# Properties predicted by machine learning for real and hypothetical materials (not simulated directly)

As1 Ba1 O8 P2 (P-1) by ML-r2SCAN → m_e* 9.0 m_0
CsGaSiO4 (P63) by ML-HSE06 → predicted E_g 5.90 eV